A fitted model's guesses for known or invented materials (not simulated directly):

Crystal & Symmetry & System & Theory & Result \\
\hline
AgIn3Bi2Te2 & P-4m2 & temperature: 300 K & ML-r2SCAN+rVV10 & lattice thermal conductivity (c) 1.49 W/(m K) \\
Cu6ZnAl & Fm-3m & - & ML-r2SCAN & spin polarisation of current 19 % \\